Task: estimate the ML-r2SCAN result for CuTe on ZnTe(110).
Answer: areal energy density of the interface 0.50 J m⁻²

Q: What does ML-r2SCAN give for a dilute Pt dopant in bcc cobalt?
A: The solution energy referenced to the solute's elemental chemical potential is -0.01 eV.